Estimates for ideal, clean interfaces

ScPt (110) covered by TaSi$_2$ (10$\bar{1}$0) | ML-estimated r²SCAN+rVV10 | interfacial work of separation: 3.04 J/m^2